{"compound": "YCo4In", "space_group": "F-43m", "method": "ML-DFT (r2SCAN)", "phonon-limited resistivity at 300 K [μΩ cm]": 47}
{"compound": "AgGa₃Ca₃GeSb", "space_group": "Cm", "method": "ML-DFT (r2SCAN)", "phonon-limited resistivity at 300 K [μΩ cm]": 49}